Machine-learning estimates, not calculations

bixbyite scandium oxide, P substituting for Sc adjacent to the Na interstitial by ML-HSE06 hybrid DFT (remark: shallow levels aren't counted) => transition level above valence band (+3/+1) 3.62 eV
quartz (silica) in P3221, no. 154, As substituting for O adjacent to Zr substituting for Si by ML-estimated HSE06 hybrid DFT (remark: shallow levels aren't counted) => transition level above valence band (+2/+1) 1.64 eV
baddeleyite-type hafnium oxide, Ta substituting for Hf adjacent to Ti substituting for Hf by ML-predicted HSE06 hybrid DFT (remark: shallow levels aren't counted) => transition level above valence band (0/-1) 4.78 eV
alpha-quartz GeO2 in P3121, Sn on Ge's site next to interstitial Na by ML-predicted HSE06 hybrid DFT (remark: shallow levels aren't counted) => transition level above valence band (+1/-1) 4.3 eV
anatase TiO2 in I41/amd, Ca on Ti's site next to Mn on Ti's site by ML-estimated HSE06 hybrid DFT (remark: shallow levels aren't counted) => transition level above valence band (-1/-2) 1.51 eV
alpha-gallium nitride, W substituting for Ga adjacent to the Li interstitial by ML-HSE06 hybrid DFT (remark: shallow levels aren't counted) => transition level above valence band (+4/+3) 0.75 eV
beta-silicon nitride, P substituting for Si adjacent to Zn substituting for Si by surrogate HSE06 hybrid DFT (remark: shallow levels aren't counted) => transition level above valence band (-3/-5) 5.77 eV
w-aluminum nitride, Al interstitial adjacent to the Co interstitial by ML-estimated HSE06 hybrid DFT (remark: shallow levels aren't counted) => transition level above valence band (+4/+3) 2.63 eV